# A fitted model's guesses for real and hypothetical materials

CsCuO(110)/CaMg2Bi2(0001) stack | ML-r²SCAN+rVV10 | shortest distance across: 2.1 Å
Cs2S(100)/TiP2S6(100) stack | ML-r²SCAN+rVV10 | interface dipole: -2.7 eV
HO6PSrTe (No. 14) | ML-r²SCAN | predicted least direct gap with spin-orbit coupling: 4.4 eV
Y7Al7Cu2Ag6 (Imm2) | ML-r²SCAN | Poisson ratio: 0.29